amorphous Ti49Y46S5 oxide / ML-r²SCAN (remark: a learned potential made the glass) / energy of formation -3.23 eV per atom
silicon tantalum oxynitride glass (Si0.7Ta0.3O1.383N0.511) / ML-r²SCAN (remark: a learned potential made the glass) / energy of formation -2.31 eV per atom